# Estimates from a network trained on simulations (not calculations)

trigonal In2Al3As3Se3 (space group No. 157), temperature: 300 by ML-r2SCAN meta-GGA => isotopically pure average lattice thermal conductivity at 300 K (r2SCAN, BTE) 9 W/m-K
rhombohedral GaTlO2 (space group No. 166), temperature: 300 K by ML-r2SCAN+U => κ_L (isotopically pure) 5 W/m-K
monoclinic Na3LiCr6Sb2S16 (space group No. 12), temperature: 300 K by ML-r2SCAN meta-GGA => κ_L (isotopically pure) 4 W/m-K
tetragonal CaZnSi2N4 (space group No. 82) by ML-r2SCAN meta-GGA => isotopically pure average lattice thermal conductivity at 300 K (r2SCAN, BTE) 10 W/m-K
rhombohedral BeAlAsPo (space group No. 160), temperature: 300 K by ML-r2SCAN+rVV10 => κ_L (isotopically pure) 51 W/m-K
HfTh2Pd3O12 (space group Pnnm), at 300 K by ML-r2SCAN meta-GGA => κ_L (isotopically pure) 8 W/m-K
orthorhombic Tm(SeO3)Cl (space group No. 62), temperature: 300 K by ML-r2SCAN meta-GGA => κ_L (isotopically pure) 2.4 W/m-K
tetragonal EuCuTeF (space group No. 129), temperature: 300 K by ML-r2SCAN meta-GGA => κ_L (isotopically pure) 1.3 W/m-K